Surrogate-model predictions

Q: What does ML-estimated HSE give for N on Si's site next to interstitial Cu in 3C-SiC (F-43m)?
A: The pair binding energy (positive = bound) for N_Si^0 + Cu_i^+ → (N_Si-Cu_i)^+ is 1.06 eV.